Rough figures, taken from calculations and perturbed at random.

Applied to the F–F complex (F_O–F_O) in zircon-type O₄SiZr (remark: the host may rearrange around F_O–F_O(-1)), approximate HSE06 gives the transition level below conduction band (-1/-2) as about 0.2 eV.
For a system consisting of La on Hf's site next to a vacancy of O in monoclinic HfO2 (P21/c), the approximate HSE06 transition level below conduction band (+2/+1) is about 5.68 eV.
Result for the vacancy–F complex (V_Hf–F_O) in ordered Hf₀.₅Zr₀.₅O₂ (Pc, no. 7, alloy in an ordered configuration) (remark: the host may rearrange around F_O–v_Hf(0); F_O–v_Hf can rearrange into a lower defect), approximate HSE06 level, transition level below conduction band (0/-3): 4.4 eV.
For reference, the approximate HSE06 transition level below conduction band (0/-1) for the Be–Al complex (Be_Ga–Al_Ga) in wurtzite GaN (P6₃mc, no. 186) is 2.50 eV.
For reference, the approximate HSE06 transition level below conduction band (-1/-2) for the Mg–Mg complex (Mg_Al–Mg_Al) in theta-Al₂O₃ is 5.8 eV.
According to approximate HSE06, the transition level below conduction band (-1/-2) for the Al–Al complex (Al_Si–Al_Si) in c-Si equals 0.16 eV.
The approximate HSE06 value of the transition level below conduction band (-1/-3) for the vacancy–P complex (V_O–P_Si) in hafnon (HfO₄Si) is about 1.8 eV.
For Li substituting for Ga in beta-Ga₂O₃, the transition level below conduction band (+1/0) at the approximate HSE06 level of theory is about 3.3 eV.
The transition level below conduction band (+4/+1) that approximate HSE06 assigns to the H–N complex (Hᵢ–N_O) in wurtzite OZn (P6₃mc, no. 186) (remark: N_O–H_i(+4) may not be converged) is 3.0 eV.
In approximate HSE06, the transition level below conduction band (+2/0) associated with the O–Si complex (Oᵢ–Si_Hf) in ordered Hf₀.₅Zr₀.₅O₂ (Pc, no. 7, alloy in an ordered configuration) is 4.24 eV.
With approximate HSE06, the transition level below conduction band (+2/+1) for the N–F complex (N_O–F_O) in beta-Ga₂O₃ (C2/m, no. 12) is about 2.85 eV.
Turning to Si vacancy in zinc-blende SiGe (F-43m, an ordered alloy) (remark: at or just beyond a band edge in HSE06), the approximate HSE06 transition level below conduction band (+2/+1) amounts to 1.3 eV.
